Q: What does an ML model of a dielectric-dependent hybrid + spin-orbit coupling give for the interface of Pb₀.₅Ca₀.₅HfO₃ with Pb₀.₅Sr₀.₅SnO₃, coherently strained to (001)-oriented LaLuO₃ (remark: this method failed a lab check)?
A: The valence band offset Ev(Ca₀.₅Pb₀.₅HfO₃) − Ev(Sr₀.₅Pb₀.₅SnO₃) is 0.53 eV.

Task: estimate the ML model of a dielectric-dependent hybrid + spin-orbit coupling result for the interface of β-Ga₂O₃ with β-Ga₀.₇₅Al₁.₂₅O₃, coherently strained to (001)-oriented β-Ga₂O₃ (remark: this method failed a lab check).
Answer: valence band offset Ev(β-Ga₂O₃) − Ev(β-Al₁.₂₅Ga₀.₇₅O₃) 0.19 eV

Task: estimate the ML model of a dielectric-dependent hybrid + spin-orbit coupling result for the interface of KNb₀.₂₅Ta₀.₇₅O₃ with SrTiO₃, coherently strained to (001)-oriented LaScO₃ (remark: this method failed a lab check).
Answer: valence band offset Ev(KTa₀.₇₅Nb₀.₂₅O₃) − Ev(SrTiO₃) -0.27 eV

Task: estimate the ML model of a dielectric-dependent hybrid + spin-orbit coupling result for the interface of Ag₀.₅K₀.₅NbO₃ with BiLuO₃, coherently strained to (001)-oriented Na₀.₅Ag₀.₅TaO₃ (remark: this method failed a lab check).
Answer: valence band offset Ev(K₀.₅Ag₀.₅NbO₃) − Ev(BiLuO₃) -0.77 eV

Task: estimate the ML model of a dielectric-dependent hybrid + spin-orbit coupling result for the interface of Ba₀.₅Pb₀.₅Hf₀.₅Ti₀.₅O₃ with SrHfO₃, coherently strained to (001)-oriented LaInO₃ (remark: this method failed a lab check).
Answer: valence band offset Ev(Ba₀.₅Pb₀.₅Hf₀.₅Ti₀.₅O₃) − Ev(SrHfO₃) 0.95 eV

Task: estimate the ML model of a dielectric-dependent hybrid + spin-orbit coupling result for SrSn0.5Ti0.5O3/LaAl0.25Lu0.75O3 on LaScO3(001) (remark: this method failed a lab check).
Answer: valence band offset Ev(SrSn₀.₅Ti₀.₅O₃) − Ev(LaAl₀.₂₅Lu₀.₇₅O₃) -0.67 eV

Q: What does an ML model of a dielectric-dependent hybrid + spin-orbit coupling give for the interface of SrSn₀.₂₅Zr₀.₇₅O₃ with Ba₀.₅Ca₀.₅Zr₀.₂₅Hf₀.₇₅O₃, coherently strained to (001)-oriented Ba₀.₅Pb₀.₅SnO₃ (remark: this method failed a lab check)?
A: The valence band offset Ev(SrZr₀.₇₅Sn₀.₂₅O₃) − Ev(Ba₀.₅Ca₀.₅Zr₀.₂₅Hf₀.₇₅O₃) is -0.04 eV.

Task: estimate the ML model of a dielectric-dependent hybrid + spin-orbit coupling result for the interface of PbSnO₃ with KNb₀.₂₅Ta₀.₇₅O₃, coherently strained to (001)-oriented Sr₀.₅Pb₀.₅Sn₀.₅Ti₀.₅O₃ (remark: this method failed a lab check).
Answer: valence band offset Ev(PbSnO₃) − Ev(KTa₀.₇₅Nb₀.₂₅O₃) 0.53 eV

Q: What does an ML model of a dielectric-dependent hybrid + spin-orbit coupling give for the interface of SrTi₀.₇₅Sn₀.₂₅O₃ with SrSnO₃, coherently strained to (001)-oriented SrSnO₃ (remark: this method failed a lab check)?
A: The valence band offset Ev(SrSn₀.₂₅Ti₀.₇₅O₃) − Ev(SrSnO₃) is 0.74 eV.

Q: What does an ML model of a dielectric-dependent hybrid + spin-orbit coupling give for Ba0.5Sr0.5Hf0.5Sn0.5O3/BaSnO3 on PbTiO3(001) (remark: this method failed a lab check)?
A: The valence band offset Ev(Ba₀.₅Sr₀.₅Hf₀.₅Sn₀.₅O₃) − Ev(BaSnO₃) is 0.11 eV.

Task: estimate the ML model of a dielectric-dependent hybrid + spin-orbit coupling result for the interface of SrSnO₃ with SrGeO₃, coherently strained to (001)-oriented KNb₀.₇₅Sb₀.₂₅O₃ (remark: this method failed a lab check).
Answer: valence band offset Ev(SrSnO₃) − Ev(SrGeO₃) -0.86 eV

Q: What does an ML model of a dielectric-dependent hybrid + spin-orbit coupling give for the interface of PbSn₀.₇₅Zr₀.₂₅O₃ with BaGeO₃, coherently strained to (001)-oriented LaScO₃ (remark: this method failed a lab check)?
A: The valence band offset Ev(PbZr₀.₂₅Sn₀.₇₅O₃) − Ev(BaGeO₃) is 0.41 eV.